Machine-learning estimates, not calculations

{"formula": "TmAu(110)/K2S(110) junction", "xc": "ML-predicted r2SCAN+rVV10", "remark": "this method failed a lab check: work of separation", "work of separation [J/m²]": 1}
{"formula": "SrMoO4(001) (scheelite type)–Pt(001) interface", "xc": "ML-predicted r2SCAN+rVV10", "remark": "this method failed a lab check: a work of adhesion's change between two substrates", "work of separation [J/m²]": 0.82}
{"formula": "I222 Ag2BaSnSe4(010) on P-3m1 MgI2(0001)", "xc": "ML-predicted r2SCAN+rVV10", "work of separation [J/m²]": 0.2}
{"formula": "Cu3NbSe4(100)/LaGaO3(100) junction", "xc": "ML-predicted r2SCAN+rVV10", "work of separation [J/m²]": 0.74}